Estimated by a model fitted to DFT

Within ML-estimated HSE06, the Mg_Al-Mn_Al pair in sapphire (Al2O3) is found to have a binding energy when E_F lies at the valence band's top of 0.29 eV.
Within surrogate HSE06, a complex of a single Na interstitial and a single Mg atom replacing Zn at nearest-neighbour separation in InGaZnO4 (space group P2/m) (an ordered alloy) is found to have a binding energy associated with Mg_Zn(0) + Na_i(+1) → Mg_Zn–Na_i(+1) of -0.01 eV.
Within ML-estimated HSE06, the nearest-neighbour pair of interstitial Cl and one C atom in place of a host Sc atom in cubic Sc2O3 (space group Ia-3) is found to have a charge-conserving binding energy for C_Sc(+1) + Cl_i(+1) → C_Sc–Cl_i(+2) of 1.19 eV.
The nearest-neighbour pair of Cd on the Ga sublattice and a single F interstitial in beta-Ga2O3 was studied in estimated HSE06, where its binding energy (positive if they attract) (Cd_Ga(-1) + F_i(0) → Cd_Ga–F_i(-1)) equals 0.34 eV.
Within estimated HSE06, a Ga atom occupying a Hf site next to an extra, interstitial Be atom in Hf0.5Zr0.5O2 in hafnia's polar orthorhombic form, with Hf and Zr in alternate (001) planes is found to have a E_B (neutral) of 4.08 eV.
The Ni_i defect and O at a site normally held by As on neighbouring sites in zinc-blende GaAs was studied in estimated HSE06, where its energy gain upon O_As(+1) + Ni_i(0) → O_As–Ni_i(+1) equals 0.5 eV.
Within ML-HSE06, C occupying one Si site paired with the Mn interstitial at nearest-neighbour distance in Si-I is found to have a E_B (neutral) of 0.19 eV.
The nearest-neighbour configuration of In substituting for Ga and Zr occupying one Ga site in wurtzite GaN was studied in ML-HSE06, where its binding energy (Fermi level at mid-gap) equals 0.02 eV.
An extra, interstitial chromium atom beside zinc substituting for germanium in germanium was studied in estimated HSE06, where its binding energy (positive if they attract) (between neutral defects) equals 2.3 eV.
Cu on Zr's site next to interstitial O in monoclinic ZrO2 (space group P21/c) was studied in ML-predicted HSE06, where its binding energy associated with Cu_Zr(-3) + O_i(-2) → Cu_Zr–O_i(-5) equals -0.54 eV.
Within ML-estimated HSE06, a V_Al vacancy paired with the aluminum vacancy in wurtzite AlN is found to have a binding energy of the neutral pair of 0.84 eV.
Within ML-estimated HSE06, the nearest-neighbour pair of a single Nb atom replacing Hf and Ti substituting for Hf in monoclinic HfO2 is found to have a E_B (neutral) of 0.35 eV.
Within estimated HSE06, N on O's site next to interstitial O in alpha-quartz SiO2 (space group P3221) is found to have a charge-conserving binding energy for N_O(0) + O_i(0) → N_O–O_i(0) of 2.02 eV.
The Re_W-Ti_W pair in 2H-WS2 was studied in ML-predicted HSE06, where its binding energy (positive if they attract) (between neutral defects) equals 1.44 eV.
Within estimated HSE06, Si on C's site next to interstitial Li in diamond is found to have an energy lowering upon pairing, Si_C(0) + Li_i(0) → Si_C–Li_i(0) of 0.49 eV.
Within ML-HSE06, the B_Si-O_N pair in orthorhombic Si2N2O is found to have a neutral complex dissociation energy of 5.95 eV.
Within ML-HSE06, the Lu_Si-N_O pair in hafnon, HfSiO4 is found to have a defect-pair binding energy for Lu_Si(-1) + N_O(0) → Lu_Si–N_O(-1) of 0.19 eV.
An oxygen vacancy beside boron at a copper site in cuprite Cu2O was studied in estimated HSE06, where its fixed-charge binding energy (q = 0) equals 0.13 eV.
A single Ti atom replacing In in the first coordination shell of the Cu interstitial in ZB InP was studied in ML-estimated HSE06, where its binding energy of the neutral pair equals 0.16 eV.
Within surrogate HSE06, La replacing a C atom next to a Ti_Si substitution in 3C-SiC is found to have an energy lowering upon pairing, La_C(0) + Ti_Si(0) → La_C–Ti_Si(0) of 1.03 eV.
The first-neighbour pair formed by a single F atom replacing O and an interstitial Co atom in wurtzite BeO (space group P63mc) was studied in ML-predicted HSE06, where its fixed-charge binding energy (q = +3) equals -1.42 eV.
The first-neighbour pair formed by an extra Be atom between lattice sites and Mg occupying one In site in bixbyite In2O3 was studied in ML-HSE06, where its defect-pair binding energy for Mg_In(-1) + Be_i(+2) → Mg_In–Be_i(+1) equals 1.3 eV.
Within estimated HSE06, the Ga vacancy adjacent to an extra Co atom between lattice sites in zinc-blende GaP is found to have an energy released by the reaction v_Ga(-3) + Co_i(+1) → v_Ga–Co_i(-2) of 2.22 eV.
Within ML-HSE06, the 1NN complex of interstitial Cl with one O atom in an interstitial position in cubic BAs is found to have a binding energy of the 0 complex of 0.78 eV.